formula; symmetry; theory; Young's modulus [GPa]
TcF4Sn6; I-42m; ML-r2SCAN; 33.1